Estimates, from a fitted model

The ML-estimated fundamental band gap of SrEr₀.₉₅Y₀.₀₅CuSe₃ is usually quoted as 2.14 eV.

The ML-estimated characteristic Debye temperature of Rh2PbS4 is usually quoted as 279 K.